# Output of a DFT surrogate for materials that may not exist (not simulated directly)

Compound  Symmetry  Case  Functional  Remark  Result
CuAlS2(101) (I-42d) on CdSe(10-10) (P63mc)  -  -  ML-r2SCAN+rVV10 with HSE06 band edges  -  valence band offset (CuAlS2 relative to CdSe) 0.1 eV
a-Hf0.54Al0.46O1.4N0.25  -  -  ML-r2SCAN+rVV10  a learned potential made the glass  Young's modulus 161 GPa
BaCa2Nd2O6  R-3c  -  ML-DFT (r2SCAN)  -  incompressibility 102 GPa
Fm-3m Ag(110) on Fm-3m PbTe(110)  -  -  ML-r2SCAN+rVV10  this method failed a lab check  ideal work of separation 1.1 J/m^2
BiScS3  P21/m  Ir dopant on a S site  ML-r2SCAN+rVV10 with HSE06 band edges  further charges may be stable  (1+/0) donor level above the valence band 0.6 eV
Rh  Fm-3m  dilute Mg solute  ML-DFT (r2SCAN)  -  impurity solution energy relative to its pure element -0.8 eV
In0.4375Al0.3125Ga0.25P/InxAl1−xP (x = 0.75) heterojunction, coherently strained to (110)-oriented GaAs  -  -  ML-HSE06 with spin–orbit coupling  this method failed a lab check  conduction band offset (In0.75Al0.25P relative to In0.4375Al0.3125Ga0.25P) -0.1 eV
Ru(0001) coating on SrVO3(110)  -  -  ML-r2SCAN+rVV10  this method failed a lab check  ideal work of separation 1.7 J/m^2